Compound  Symmetry  Functional  Result
Ni2Nb6Pt  C2/m  ML-DFT-r2SCAN  formation energy per atom -0.23 eV/atom
C4H4O4  Pc  ML-PBEsol+U  static relative permittivity 4.37